Predictions of a model fitted to DFT for possibly hypothetical materials (not first-principles results):

| Compound | Symmetry | System | Theory | Remark | Result |
|---|---|---|---|---|---|
| CsGe7P15 | C2 | - | ML-HSE06 | - | energy of formation -0.10 eV per atom |
| RuAl on InAs(001) | - | - | ML-r2SCAN | - | interface energy 0.99 J/m² |
| Cs8ZrGe3Pb3Cl24 | C2 | - | ML-r2SCAN | - | shear modulus 6.6 GPa |
| hafnium titanium silicide (Hf2TiSi) | P42/n | (110)-oriented surface | ML-r2SCAN | - | surface energy 2.02 J/m² |
| UPa9Ag5O28 | P1 | - | ML-r2SCANh | - | energy of formation -3.16 eV per atom |
| Ca12La4Ge10SbN6 | Cmce | - | ML-r2SCAN | - | shear modulus 43.2 GPa |
| Hf2O3S | P4/nmm | (102) surface | ML-r2SCAN+U | - | surface energy 1.22 J/m² |
| Hf2FeS2 | I4/mmm | (001) surface | ML-r2SCAN+rVV10 | - | work function 3.99 eV |
| silver mercury aluminum sulfide (AgHg2AlS4) | I-42m | H in an interstitial position (H_i) | ML-HSE06 | further charges may be stable | transition level above valence band (+1/0) 1.57 eV |
| NbRe on top of a-HfO2, with 7 interfacial O atoms per nm² | - | - | ML-r2SCAN | a learned potential made the glass | unrelaxed work of separation 3.21 J/m² |
| DyAg4SbS5 | C2 | - | ML-r2SCANh | without LO-TO splitting | top optical phonon 337 cm⁻¹ |
| germanium disulfide | Fdd2 | As at the Ge position (As_Ge) | ML-DD-RSH-CAM | further charges may be stable | transition level above valence band (0/-1) 2.67 eV |
| magnesium aluminum cadmium telluride (MgAl2Cd3Te7) | P-3 | Sb at the Te position (Sb_Te) | ML-r2SCAN+rVV10 with HSE06 band edges | further charges may be stable | transition level above valence band (+1/0) 0.33 eV |
| sodium thulium tungsten oxide (NaTmW2O8) | P2/c | interstitial Tm (Tm_i) | ML-DD-RSH-CAM | further charges may be stable; 4f levels left out | transition level above valence band (+1/0) 5.28 eV |
| TaNbSnGeO6 | Fmm2 | interstitial H | an ML model of the study of a defect (r2SCAN, against HSE06's band edges) | further charges may be stable | defect's formation energy in mid-gap, under the growth that favours it 0.88 eV |
| PdSn on ZnO(10-10) | - | - | ML-r2SCAN with HSE06 band edges | this method failed a lab check | electron barrier 0.07 eV |